amorphous Te-Si-Ge (36 at.% Si and 9 at.% Ge, balance Te)
functional: ML-r2SCAN+rVV10
remark: a learned potential made the glass
mean bond length ⟨d⟩: 2.53 Å